Estimates, from a fitted model

Columns: ML-estimated total thermal conductivity [W/m·K]; ML-estimated formation enthalpy [eV/atom]; ML-estimated linear thermal expansion coefficient [10⁻⁶ K⁻¹]
Nd3Ga5Te12 | 0.9, -0.91, 14.8
Nd2Ge2O7 (neodymium digermanate) [P4_1] | 1.9, -2.90, 9.3
Eu0.02Sc0.98RhO3 | 6.5, -2.43, 7.9
MnSbS | 2.7, -0.56, 16.8
MoSe1.48S0.52 | 24, -0.83, 8.9
Tm3B5O12 | 7.4, -3.28, 6.7
Mg(AlTe2)2 | 2.3, -0.75, 9.3
LiSe | 1.6, -1.04, 26.5